Surrogate-model predictions

I4/mmm Gd2BiO2(101) on I4/m Ti4O5(100) | ML-r2SCAN+rVV10 | ideal work of separation: 1.85 J/m2
monoclinic ScTaO$_4$(11$\bar{1}$)/monoclinic LuTaO$_4$(11$\bar{1}$) stack | ML-r2SCAN+rVV10 | ideal work of separation: 2.35 J/m2
B2 PrMg(110)/γ-AgI(110) stack | ML-r2SCAN+rVV10 (remark: this method failed a lab check: work of separation) | ideal work of separation: 1.27 J/m2
orthorhombic BaAg$_2$(011)/hexagonal Dy(10$\bar{1}$0) stack | ML-r2SCAN+rVV10 | ideal work of separation: 1.43 J/m2